Estimated by a model fitted to DFT

We ran ML-predicted r²SCAN+rVV10 on Ti₂O(101̄0) [P3̄m1] covered by Nb₃Sn(111) [Pm3̄n] and found that its work of interfacial separation is 4.13 J/m².
When PbI₂(0001) [P6₃mc] covered by ZrPtGe(001) [Pnma] is calculated with ML-predicted r²SCAN+rVV10 (remark: this method failed a lab check: work of separation), the work of interfacial separation is 0.56 J/m².
We ran ML-predicted r²SCAN+rVV10 on I41/amd Sn(101) on I-42d CdSnP2(101) (remark: this method failed a lab check: work of separation) and found that its work of interfacial separation is 1.01 J/m².
We ran ML-predicted r²SCAN+rVV10 on Ca₂Ga₂O₅(010) [Ima2] covered by Na(110) [Im3̄m] (remark: this method failed a lab check: work of separation) and found that its work of interfacial separation is 0.94 J/m².
We ran ML-predicted r²SCAN+rVV10 on RbDyS₂(0001) [R3̄m] covered by KLaTe₂(0001) [R3̄m] and found that its work of interfacial separation is 0.75 J/m².
When CuAlTe₂(110) [I4̄2d] covered by LuPd(110) [Pm3̄m] is calculated with ML-predicted r²SCAN+rVV10 (remark: this method failed a lab check: work of separation), the work of interfacial separation is 1.61 J/m².
When I41/amd Mo2N(100) on P6/mmm NdGa2(10-11) is calculated with ML-predicted r²SCAN+rVV10, the work of interfacial separation is 2.61 J/m².
We ran ML-predicted r²SCAN+rVV10 on Pd₂Si(112̄1) [P6̄2m] covered by TiTc(110) [Pm3̄m] and found that its work of interfacial separation is 4.1 J/m².
We ran ML-predicted r²SCAN+rVV10 on ThP(100) [Fm3̄m] covered by YB₄(110) [P4/mbm] and found that its work of interfacial separation is 2.21 J/m².
We ran ML-predicted r²SCAN+rVV10 on Pnma Ir2Si(010) on Fd-3m LaPt2(100) and found that its work of interfacial separation is 3.28 J/m².
We ran ML-predicted r²SCAN+rVV10 on LiGa(111) [Fd3̄m] covered by MgPd(111) [Pm3̄m] and found that its work of interfacial separation is 2.46 J/m².
We ran ML-predicted r²SCAN+rVV10 on GeO₂(101) [P4₂/mnm] covered by SrGeTeO₆(112̄0) [P312] and found that its work of interfacial separation is 1.38 J/m².